Estimates for ideal, clean interfaces

With estimated r2SCAN+rVV10, we obtain for NaMgF₃(001) [Pnma] on top of IrSb₃(110) [Im3̄] an interface separation energy of 0.4 J m-2.